ML estimates for known or invented materials (not first-principles results).

Calculations on trigonal Ag₅Al₆ (space group #164) with ML-DFT-r2SCAN yield a density of 6.41 g/cm³.